Calculated results with some random noise added

We ran approximate HSE06 on the Ba_Hf substitutional defect and one Zr atom in place of a host Hf atom on neighbouring sites in monoclinic HfO2 and found that its binding energy for E_F pinned at mid-gap is -0.24 eV.